Estimated by a model fitted to DFT

- diamond cubic Si (space group Fd-3m), extra, interstitial Si atom beside Sc on the Si site: ML-HSE06 (remark: shallow levels aren't counted) +1/-1 ionization level above the VBM 1.12 eV
- wurtzite GaN (space group P6₃mc, no. 186), complex formed by an interstitial nickel atom and an interstitial vanadium atom: surrogate hybrid DFT (HSE06) (remark: shallow levels aren't counted) (2+/+) defect level above the top of the valence band 1.98 eV
- BN (space group F-43m), complex of potassium substituting for boron and a missing nitrogen atom: ML-HSE06 (remark: shallow levels aren't counted) transition level for -1/-2 relative to the VBM 5.6 eV
- β-Ga2O3, 1NN complex of Mo occupying one Ga site with Li occupying one Ga site: estimated HSE06 (remark: shallow levels aren't counted) +1/0 level, VBM-referenced 1.95 eV
- 2H-WS2 (space group P63/mmc), first-neighbour pair formed by interstitial O and a single S atom replacing W: ML-HSE06 (remark: shallow levels aren't counted) 0/-1 ionization level above the VBM 1.03 eV
- monoclinic ZrO2 (space group P21/c), W_Zr-H_i pair: surrogate HSE06 (remark: shallow levels aren't counted) position of the -2/-3 level above the VBM 5.14 eV
- α-Al2O3, Si replacing an Al atom next to interstitial K: ML-HSE06 (remark: shallow levels aren't counted) 0/-2 charge-state transition energy above the VBM 7.27 eV
- zinc-blende AlAs, Zr_Al substitution paired with a K_i interstitial: estimated HSE06 (remark: shallow levels aren't counted) thermodynamic +2/+1 level above the valence band 1.4 eV
- bixbyite Y2O3, Be_Y-Na_Y complex: ML-predicted HSE06 (remark: shallow levels aren't counted) +1/0 thermodynamic level (from VBM) 0.9 eV
- hexagonal La2O3, K_La-Cr_i complex: ML-HSE06 (remark: shallow levels aren't counted) transition level above valence band (-2/-3) 5.06 eV
- HfZrO4 (space group Pc), Ti substituting for Hf and Zn on the Hf sublattice side by side, an ordered alloy: ML-HSE06 (remark: shallow levels aren't counted) transition level above valence band (-3/-4) 5.38 eV
- monoclinic HfO2, first-neighbour pair formed by the Na_Hf substitutional defect and substitutional Sc on the Hf site: surrogate HSE06 (remark: shallow levels aren't counted) -1/-2 level, VBM-referenced 1.25 eV